Calculated results with some random noise added

Formula, Space group, Case, Method, Remark, Result
monoclinic HfO2, P21/c, Sc_Hf substitutional defect immediately neighbouring a single Li interstitial, approximate HSE06, some electrons of Sc_Hf–Li_i(-1) may be the host's own, reaction energy gain for Sc_Hf(-1) + Li_i(0) → Sc_Hf–Li_i(-1) 0.1 eV
alpha-Al2O3, R-3c, nearest-neighbor pair of Ti replacing an Al atom and Ge substituting for Al, approximate HSE06, -, binding energy (positive if they attract) (Ge_Al(+1) + Ti_Al(0) → Ge_Al–Ti_Al(+1)) -0.04 eV